# Surrogate-model predictions for possibly hypothetical materials

| Crystal | Space group | Method | Solar-weighted absorptance of an optically thick sample [%] |
|---|---|---|---|
| RhPt3Fe2Ga2 | Cmc2_1 | ML-r2SCAN | 41.2 |
| Fe17Pu2 | R-3m | ML-r2SCAN | 39.1 |
| Ti3V7CoMo6 | P63/mmc | ML-r2SCAN | 34.8 |
| ScCo9Ge2 | P4/mmm | ML-r2SCAN | 38.0 |
| Sn4Ru5La2 | Fmmm | ML-r2SCAN | 46.5 |
| Ir3Ca2Ge | Pmc2_1 | ML-r2SCAN | 41.2 |
| SnIr3 | P-6m2 | ML-r2SCAN | 36.6 |
| Sb2Sc4Zr3O2 | I4/mmm | ML-r2SCAN | 48.5 |
| NaVSe2 | R-3m | ML-r2SCAN | 74.8 |
| Ru3SrBP | Cmcm | ML-r2SCAN | 47.6 |
| CuPt2Y2 | C2/c | ML-r2SCAN | 43.7 |
| PdWHf2 | P4/mmm | ML-r2SCAN | 41.4 |
| BaCu2AlSi | P4/nmm | ML-r2SCAN | 39.9 |
| Al8Ir4Th | I4/mmm | ML-r2SCAN | 44.2 |
| Co2HoGe | Pnma | ML-r2SCAN | 44.8 |
| Ag6Si2O3S | C2/m | ML-r2SCAN+rVV10 | 60.4 |